Crystal, Symmetry, Functional, Remark, Maximum zone-center phonon frequency (no LO-TO splitting) [cm-1]
FeCo2F6, "P-1, #2", ML-r2SCAN+U, without LO-TO splitting, 489
Ba2InCrTe5, Cmc21, ML-r2SCAN, without LO-TO splitting, 229
LiCaSb, "Pnma, #62", ML-r2SCAN, without LO-TO splitting, 353
K5InS4, "Pbca, #61", ML-r2SCAN+rVV10, without LO-TO splitting, 316
Ag2Zn2WO6, "C2/m, #12", ML-r2SCAN, without LO-TO splitting, 784
Sr2Ag2O3, "Cc, #9", ML-r2SCAN, without LO-TO splitting, 532
Y2OCl3, "C2/m, #12", ML-r2SCAN, without LO-TO splitting, 481
Ge4Te3Se4, P-1, ML-HSE06, without LO-TO splitting, 300
CrSiSe3, "R-3, #148", ML-r2SCAN+rVV10, without LO-TO splitting, 556
TcP2, "C2/c, #15", ML-r2SCAN, without LO-TO splitting, 489
Ca2GaRhO5, Cmc21, ML-r2SCANh, without LO-TO splitting, 700
Au2ZnSiS4, I-42m, ML-r2SCAN, without LO-TO splitting, 500